Estimates, from a fitted model

# ML-estimated static dielectric constant; ML-estimated melting point [kelvin]
Ca₀.₇Sr₀.₃Co₀.₉₂Al₀.₁₆Si₁.₉₂O₆ 8, 1633
Ba₂Nb₄Cd₃O₁₅ 50, 1695
CdZn₂P₂O₈ 8, 1304
Sr5Ta1.95Nb2.05O15 35, 2052
Br0.2I0.8F5 6.1, 323
Ag3La2(BO3)3 13, 1322
Ca0.51Sr0.49MnO3 37, 1863
Cr2Hg2Te3H6S14 12, 669
LiBaVO₄ 11, 1501
SrSn₀.₂Ti₀.₈O₃ 130, 2002
Pb₀.₈Cd₀.₂F₂ 25, 1029
CuCsS2 8, 875
cubic CuF (copper(I) fluoride) (#216) 7.9, 867
NdTm₃Hf₆Si₂S₂₂ 16, 1623
cubic Rb₂Mg₂S₂.₇Se₀.₃O₁₂ (#198) 6.1, 1058
ClFGe 18, 404
TaMn₂CrO₆ 23, 2107
EuTiNbO6 34, 1968
NaP₅S₈ 9, 629
EuLa₂Te₄ 19, 1688
Ba₂NbBi₀.₉₂Sb₀.₀₈Eu₀.₀₃₆O₆.₀₅ 90, 1772
In₀.₄₈B₀.₅₂N 12, 1620
tetragonal YbVS₄ (#141) 13, 1434
tetragonal AlRhSeO₆ (#102) 10, 1324